Estimates for ideal, clean interfaces

estimated r2SCAN+rVV10 run on orthorhombic yttrium monosilicide (010) grown on cubic thorium mononitride (110) finished: work of separation (WoS) = 1.92 J/m²
estimated r2SCAN+rVV10 run on AgMg(110)/Sr-terminated orthorhombic perovskite-structured strontium hafnate (010) (remark: this method failed a lab check: a work of adhesion's change between two substrates) finished: interfacial cleavage energy = 0.9 J/m²
estimated r2SCAN+rVV10 run on fluorite-type PtIn₂(110) grown on hexagonal tungsten mononitride (10-10) finished: work of separation (WoS) = 1.1 J/m²
estimated r2SCAN+rVV10 run on P63/mmc Zr(10-10) on I41/a SrMoO4(001) (remark: this method failed a lab check: work of separation) finished: work of separation (WoS) = 2.83 J/m²